Estimates, from a fitted model

Each compound, then its ML-estimated thermal conductivity [W/(cm K)]
CsAg₂Br₃ = 0.00170
Co₈PdTe₈ = 0.066
LuSbBrF₁₁ = 0.0104
Yb(RuSb₃)₄ = 0.0196
AlCoGaO4 = 0.056
CaH5Lu = 0.0402
CaMg(ZrO₃)₂ = 0.0370
Fe₂PPb = 0.074
Nd₃Bi₄Ni₃ = 0.0366
B₀.₈₉Sb₀.₁₁S = 0.090
Sb₂As₃Se₉ (space group P1̄, #2) = 0.0090
B₃ErO₁₀Sr₄ = 0.0156
La₆SeO₁₂ = 0.0246
YMg₂Si₂ = 0.155
Ga₃CS₃ = 0.0400
SrZn(IrO₃)₂ = 0.0299
KAu₀.₇₉B₀.₂₁F₄ = 0.0097
KBi₀.₅Sb₀.₅S₂ = 0.0076
AgInSO = 0.0151
ZnGeSb₂ = 0.074
Y₃O₄ = 0.114
CsAg₂Cl₃ = 0.00194
SiP₇Pd₃ = 0.069